Estimated by a model fitted to DFT

When the W(Hf)-Ni(i) associate in monoclinic hafnium oxide is calculated with ML-predicted HSE06 hybrid DFT, the Eb (W(Hf)^1+ + Ni(i)^0 → (W(Hf)–Ni(i))^1+, energy released on pairing) is 0.56 eV.
We ran estimated HSE06 hybrid DFT on the Ba(Zr)-Hf(Zr) associate in baddeleyite (zirconia) (remark: shallow levels aren't counted) and found that its (0/2−) CTL above the VBM is 1.59 eV.